These calculated values have been blurred a little, so none is exact

Q: What does approximate HSE06 give for Sc occupying one Hf site and the Si-on-Hf substitution side by side in monoclinic HfO2?
A: The fixed-charge binding energy for Sc_Hf(-1) + Si_Hf(0) → Sc_Hf–Si_Hf(-1) is 0.26 eV.

Q: What does approximate r2SCAN give for Ga on Zr moving with a neighbouring V_Zr with charge -5 in ZrO2 [P21/c] (monoclinic) (remark: The guest and the vacancy have formal charges of one sign, so they may repel, and be kept together only by the definition)?
A: The long-range migration barrier (along [0 1 0]) is 2.7 eV.

Task: estimate the approximate HSE06 result for the Hf_Al-H_i complex in α-Al2O3.
Answer: 0/-1 ionization level above the VBM 7.51 eV

Q: What does approximate HSE06 give for Ge on the Si sublattice paired with the B-on-C substitution at nearest-neighbour distance in 4H-SiC?
A: The (0/-1) level measured from the valence band maximum is 0.53 eV.

Q: What does approximate HSE06 give for a nearest-neighbor pair of a F_i interstitial and substitutional oxygen on the nitrogen sublattice in wurtzite GaN (remark: F_i can rearrange into a lower defect)?
A: The defect-pair binding energy for O_N(+1) + F_i(-1) → O_N–F_i(0) is 1.08 eV.